Compound, Method, Remark, Estimated bandgap with tail states [eV]
glassy Al32.9Si3.2Y2.4Mg1.2O60.4, ML-r2SCAN meta-GGA, a learned potential made the glass, 4.21